Learned estimates of DFT results for materials that may not exist (not first-principles results)

Q: What does ML-r2SCAN meta-GGA give for tetragonal ScHfNb (P4/nmm, No. 129)?
A: The shear wave velocity is 2.26 km s⁻¹.

Task: estimate the ML-r2SCAN meta-GGA result for orthorhombic K$_3$Ba (Immm, No. 71).
Answer: shear wave velocity 1.37 km s⁻¹